{"formula": "CrTaO₄ (chromium tantalate)", "sg": "Imma, #74", "xc": "ML-r2SCAN+U and HSE06", "total (electronic + ionic) dielectric constant": 23}